Learned estimates of DFT results for real and hypothetical materials (not simulated directly):

An isolated Ba impurity in antimony (Sb) (R-3m, rhombohedral) was studied in ML-r2SCAN+rVV10, where its heat of solution from its element equals -1.12 eV. Within ML-r²SCAN, an isolated Y impurity in niobium (Nb) is found to have a heat of solution from its element of 1.49 eV. An isolated In impurity in rhodium metal (Rh) was studied in ML-r²SCAN, where its heat of solution from its element equals -0.41 eV. An isolated Co impurity in ruthenium (Ru) (P6_3/mmc, hexagonal) was studied in ML-r²SCAN, where its heat of solution from its element equals 0.57 eV. Within ML-r²SCAN, an isolated Sc impurity in gold (Au) (P4_132, cubic) is found to have a heat of solution from its element of -2.47 eV. A dilute Au solute in Cu (I4/mmm) was studied in ML-r²SCAN, where its heat of solution from its element equals 0.11 eV. An isolated Cu impurity in molybdenum (Mo) was studied in ML-r²SCAN, where its heat of solution from its element equals 1.12 eV. An isolated Bi impurity in bcc indium was studied in ML-r²SCAN, where its heat of solution from its element equals 0.41 eV. A dilute Sb solute in Al (Fm-3m) was studied in ML-r²SCAN, where its heat of solution from its element equals 1.37 eV. Within ML-r²SCAN, an isolated Ti impurity in zirconium (Zr) (P6_3/mmc, hexagonal) is found to have a heat of solution from its element of 0.26 eV. An isolated Ta impurity in chromium (Cr) (Im-3m, cubic) was studied in ML-r²SCAN, where its heat of solution from its element equals 0.64 eV. An isolated In impurity in bismuth (Bi) (R-3m, rhombohedral) was studied in ML-r2SCAN+rVV10, where its heat of solution from its element equals 0.29 eV. A dilute Mg solute in La (P63/mmc) was studied in ML-r²SCAN, where its heat of solution from its element equals -0.10 eV. An isolated Au impurity in iridium (Ir) (Fm-3m, cubic) was studied in ML-r²SCAN, where its heat of solution from its element equals 1.44 eV. Within ML-r²SCAN, an isolated Si impurity in face-centered cubic hafnium is found to have a heat of solution from its element of -0.50 eV. An isolated Sn impurity in tungsten (W) (Pm-3n, cubic) was studied in ML-r²SCAN, where its heat of solution from its element equals 1.64 eV. An isolated Ge impurity in titanium (Ti) (P4_132, cubic) was studied in ML-r²SCAN, where its heat of solution from its element equals -1.58 eV. An isolated Sc impurity in cobalt (Co) (Fm-3m, cubic) was studied in ML-r²SCAN, where its heat of solution from its element equals 0.09 eV.